Approximate values from a learned model for real and hypothetical materials (not simulated directly).

| crystal | symmetry | theory | unscreened plasma energy of the conduction electrons [eV] |
|---|---|---|---|
| Pt2Pd3Co | P4/mmm | ML-r²SCAN | 6.6 |
| Pd8Ge2P | C2/m | ML-r²SCAN | 4.3 |
| Ir4Hf3Si4 | Immm | ML-r²SCAN | 3.3 |
| In2TaC4 | Immm | ML-r²SCAN | 4.6 |
| Zn2CrSc | Cmcm | ML-r²SCAN | 3.4 |
| Nb8TaLa2 | C2/m | ML-r²SCAN | 3.6 |
| SnLiS2 | R-3m | ML-r2SCAN+rVV10 | 3.6 |
| Ga2Y4Te7As2N2 | P6_3/mmc | ML-r2SCAN+rVV10 | 1.9 |
| HfTe2 | C2/m | ML-r2SCAN+rVV10 | 1.4 |
| ordered Li3DyMg1.5Zn0.5B9 | Pmmm | ML-r²SCAN | 4.1 |
| Zn4Pt4Sr3 | Cmme | ML-r²SCAN | 3.2 |
| ScLa2Ge6 | Immm | ML-r²SCAN | 3.4 |
| InRh3Pt2 | P4/mmm | ML-r²SCAN | 5.3 |
| YRh2Ga2 | I4/mmm | ML-r²SCAN | 5.0 |
| Mn10MgN8 | C2/m | ML-r²SCAN | 2.2 |
| InRu2Y2 | Immm | ML-r²SCAN | 3.6 |